Surrogate-model predictions

P63/mmc MnSb(10-10) on I-4 Zr3Te(110); surrogate r2SCAN+rVV10; ideal work of separation (W_sep): 2.87 J/m2
hexagonal BeO(0001)A on top of cubic K2Se(111); surrogate r2SCAN+rVV10; ideal work of separation (W_sep): 0.88 J/m2
Fm-3m La(111) on Im-3m Nb(100); surrogate r2SCAN+rVV10; ideal work of separation (W_sep): 2.78 J/m2
pyrite-type PdAs2(110) on top of cubic Fe(110); surrogate r2SCAN+rVV10; ideal work of separation (W_sep): 2.8 J/m2
cubic NbO(100) on top of orthorhombic CaCl2(010); surrogate r2SCAN+rVV10 (remark: this method failed a lab check: work of separation); ideal work of separation (W_sep): 0.75 J/m2
tetragonal TiGa3(001) on top of rosiaite-type PbSb2O6(10-12); surrogate r2SCAN+rVV10 (remark: this method failed a lab check: work of separation); ideal work of separation (W_sep): 2.37 J/m2
Bi(0001) on TaB(111) (CrB structure); surrogate r2SCAN+rVV10 (remark: this method has passed no lab check, and failed one on pairs that react); separation work: 1.19 J/m2
hexagonal YB2(10-11) on top of tetragonal KAlF4(001); surrogate r2SCAN+rVV10 (remark: this method failed a lab check: work of separation); ideal work of separation (W_sep): 0.34 J/m2
monoclinic LuNbO4(110) on top of NaCl-type NaI(100); surrogate r2SCAN+rVV10; ideal work of separation (W_sep): 0.61 J/m2
cubic TmMg(110) on top of cubic ZnS(100); surrogate r2SCAN+rVV10 (remark: this method failed a lab check: work of separation); ideal work of separation (W_sep): 2.16 J/m2
face-centered cubic Au(110) on top of cubic MgSe2(110); surrogate r2SCAN+rVV10 (remark: this method failed a lab check: work of separation); ideal work of separation (W_sep): 1.19 J/m2
cubic YZn(100) on top of tetragonal MoO2(001); surrogate r2SCAN+rVV10; ideal work of separation (W_sep): 3.91 J/m2
cubic SrMg(110) on top of hexagonal Hf(10-11); surrogate r2SCAN+rVV10; ideal work of separation (W_sep): 1.88 J/m2
hexagonal Ti2AlC(0001) on top of cubic LaRh2(111); surrogate r2SCAN+rVV10; ideal work of separation (W_sep): 3.22 J/m2
hexagonal Co(10-11) on top of hexagonal V2AlC(0001); surrogate r2SCAN+rVV10; ideal work of separation (W_sep): 5.23 J/m2
rhombohedral B13C2(0001) on top of hexagonal Hf(10-11); surrogate r2SCAN+rVV10; ideal work of separation (W_sep): 5.04 J/m2
B32 LiGa(111) on top of cubic Tl2PtCl6(111); surrogate r2SCAN+rVV10 (remark: this method failed a lab check: work of separation); ideal work of separation (W_sep): 1.39 J/m2
cubic K2SnCl6(100) on top of cubic SrO(100); surrogate r2SCAN+rVV10; ideal work of separation (W_sep): 0.28 J/m2
monoclinic LaTaO4(001) on top of cubic AgCl(110); surrogate r2SCAN+rVV10; ideal work of separation (W_sep): 1.04 J/m2
orthorhombic HfSi2(010) on top of cubic ScAl3(100); surrogate r2SCAN+rVV10; ideal work of separation (W_sep): 2.88 J/m2
hexagonal LaCu2(0001) on top of pyrochlore Bi2Ir2O7(111); surrogate r2SCAN+rVV10; ideal work of separation (W_sep): 4.14 J/m2
LaGaO3(010) (orthorhombic perovskite structure)/Tl(0001) interface; surrogate r2SCAN+rVV10 (remark: this method failed a lab check: a work of adhesion's change between two substrates); separation work: 1.33 J/m2
orthorhombic HfSi2(010) on top of body-centered cubic V(100); surrogate r2SCAN+rVV10; ideal work of separation (W_sep): 4.74 J/m2
Li2O(111) (antifluorite structure)/Zn(0001) interface; surrogate r2SCAN+rVV10 (remark: this method failed a lab check: a work of adhesion's change between two substrates); separation work: 0.48 J/m2